{"compound": "ordered Mg₁.₅Hg₁.₅CuAuS₇", "space_group": "Imm2", "method": "ML-DFT-HSE06", "predicted band gap [eV]": 1.15}